# Approximate values from a learned model

With ML-r2SCAN+rVV10, we obtain for amorphous SiNbCaO<sub>x</sub> (Si:Nb:Ca = 47:27:26) (remark: a learned potential made the glass) an energy of formation ΔE<sub>f</sub> of -3.05 eV/atom. Calculations on amorphous TiInGaO<sub>x</sub> (Ti:In:Ga = 65:21:14) with ML-r2SCAN+rVV10 (remark: a learned potential made the glass) yield an energy of formation ΔE<sub>f</sub> of -2.89 eV/atom. With ML-r2SCAN+rVV10, we obtain for amorphous SiBN (atomic ratio Si:B:N = 20:68:12, density 2.292 g/cm³) (remark: a learned potential made the glass) an energy of formation ΔE<sub>f</sub> of 0.06 eV/atom. With ML-r2SCAN+rVV10, we obtain for amorphous TaTiHfO<sub>x</sub> (Ta:Ti:Hf = 57:30:13) (remark: a learned potential made the glass) an energy of formation ΔE<sub>f</sub> of -3.18 eV/atom. With ML-r2SCAN+rVV10, we obtain for amorphous PbBiTeBaO<sub>x</sub> (Pb:Bi:Te:Ba = 57:19:14:10) (remark: a learned potential made the glass) an energy of formation ΔE<sub>f</sub> of -1.39 eV/atom. With ML-r2SCAN+rVV10, we obtain for amorphous In50Sn19Zn18Hf13 oxide (remark: a learned potential made the glass) an energy of formation ΔE<sub>f</sub> of -2.03 eV/atom. With ML-r2SCAN+rVV10, we obtain for amorphous Mo60Zr32Ta8 oxide (remark: a learned potential made the glass) an energy of formation ΔE<sub>f</sub> of -2.75 eV/atom. Calculations on amorphous Al-La-Hf-O-N (cation ratio Al:La:Hf = 57:27:16, N/(N+O) = 0.42) with ML-r2SCAN+rVV10 (remark: a learned potential made the glass) yield an energy of formation ΔE<sub>f</sub> of -2.58 eV/atom.